Surrogate-model predictions (not simulated directly):

Task: estimate the ML-r2SCAN+rVV10 result for monoclinic KBaTaO4 (potassium barium tantalum oxide) (space group P2_1/m).
Answer: electron effective mass m* 0.58 mₑ

Q: What does ML-r2SCAN+rVV10 give for rhombohedral Na2BaCaBr6 (sodium barium calcium bromide) (space group R3)?
A: The electron effective mass m* is 0.38 mₑ.

Q: What does ML-r2SCAN+rVV10 give for orthorhombic C14H10CdN6Zn (space group Cccm)?
A: The electron effective mass m* is 4.9 mₑ.

Task: estimate the ML-r2SCAN+rVV10 result for cubic ZnGa6SnAs8 (zinc gallium tin arsenide) (space group F-43m).
Answer: electron effective mass m* 0.054 mₑ

Task: estimate the ML-r2SCAN+U result for V2IrO4 (space group Fd-3m).
Answer: electron effective mass m* 2.18 mₑ

Task: estimate the ML-DFT-r2SCAN result for triclinic RbTl3Pb2F12 (rubidium thallium lead fluoride) (space group P1).
Answer: electron effective mass m* 1.95 mₑ

Task: estimate the ML-HSE06 with spin-orbit coupling where it matters, over all directions result for triclinic Li2ZnGeTeS3 (space group P1) (carriers: electrons).
Answer: electron effective mass m* 0.64 mₑ

Task: estimate the ML-r2SCAN+U result for Ca2MnV3FeOsO15 (space group P2/m).
Answer: electron effective mass m* 5.2 mₑ

Task: estimate the ML-r2SCAN+U result for V5CrC4Se12O8 (space group C2/c).
Answer: electron effective mass m* 6.6 mₑ

Q: What does ML-r2SCAN+rVV10 give for CdGaAsS (space group R3m)?
A: The electron effective mass m* is 0.090 mₑ.

Task: estimate the ML-DFT-r2SCAN result for triclinic K3LuMoN2O10 (space group P-1).
Answer: electron effective mass m* 12.0 mₑ

Task: estimate the ML-r2SCAN+rVV10 result for triclinic B19H17Cl2PPd (space group P-1).
Answer: electron effective mass m* 8.0 mₑ

Task: estimate the ML-DFT-r2SCAN result for hexagonal MgZn2GaN3 (magnesium zinc gallium nitride) (space group P6_3mc).
Answer: electron effective mass m* 0.142 mₑ

Task: estimate the ML-DFT-r2SCAN result for orthorhombic ScP2O6F (space group P2_12_12_1).
Answer: electron effective mass m* 10.0 mₑ

Q: What does ML-r2SCAN+rVV10 give for rhombohedral GaSi2P (space group R3m)?
A: The electron effective mass m* is 0.33 mₑ.

Task: estimate the ML-DFT-r2SCAN result for orthorhombic In2Ga6P3O42F9 (space group Amm2).
Answer: electron effective mass m* 13.6 mₑ